Ca2Hf7Pd3Ru7 (space group C2/m) was studied in ML-r2SCAN meta-GGA, where its electron-phonon resistivity at 300 K equals 24.3 μΩ cm. a SrRhBi(101) slab (space group Pnma) was studied in ML-r2SCAN meta-GGA, where its work function φ equals 2.62 eV.